{"compound": "Sr2LaBiO6", "space_group": "#14", "method": "ML-r2SCAN+rVV10", "conduction-band effective mass [m0]": 0.8}